Sc5Ga6Al (Immm)
functional: ML-r2SCAN
transverse sound speed: 2.92 km/s

BrRhSe (P-1)
functional: ML-r²SCAN+rVV10
vibrational free energy (50 K): 30.4 meV/atom

IrPd$_5$Zr$_2$ (Pbam)
functional: ML-r2SCAN
interband ε2 (1 eV): 9.7

Pd5AgP (P4/mmm)
functional: ML-r2SCAN
least unscreened plasma energy over polarisations: 4.80 eV

C$_2$Cr$_2$Mo (Cmcm), neutral C vacancy defect
functional: ML-r2SCAN
change of the net moment by a vacancy: 0.293 μB

CaAgAl4 (Cmcm)
functional: ML-r2SCAN
hydrostatic bulk modulus: 70 GPa

HfNb3C3 (Pm-3m)
functional: ML-r2SCAN
mean phonon frequency: 345 cm-1

Al$_3$Ba$_{10}$Sb$_3$ (P-62m)
functional: ML-r²SCAN+rVV10
mean sound speed: 1.80 km/s

AlAs$_3$Hf$_6$NiSbY$_3$ (P-6)
functional: ML-r²SCAN+rVV10
reflectance (450 nm): 41.4 %

Fe3Pt8Sb (R3m)
functional: ML-r2SCAN
interband ε2 (1.25 eV): 43.3

Ga$_2$Ge$_4$La (P4$_2$/mnm)
functional: ML-r2SCAN
states at the Fermi level: 0.312 per eV per atom

Al$_3$BaCu$_6$Ga$_2$ (Pmc2$_1$)
functional: ML-r2SCAN
permittivity at 633 nm (ε1): -6.0

C$_2$P$_4$Y$_3$ (C2/m)
functional: ML-r2SCAN
wavelength (dip in reflectance): 491 nm

Cr$_2$PdPt$_5$ (Pbam)
functional: ML-r2SCAN
states at the Fermi level: 1.19 per eV per atom

Al$_5$Pd$_3$ (R-3m)
functional: ML-r2SCAN
wavelength (dip in reflectance): 501 nm

non-crystalline (Al$_2$O$_3$)$_{0.59}$(B$_2$O$_3$)$_{0.25}$(Na$_2$O)$_{0.16}$
functional: ML-r²SCAN+rVV10
remark: a learned potential made the glass
mean coordination of the cations: 4.24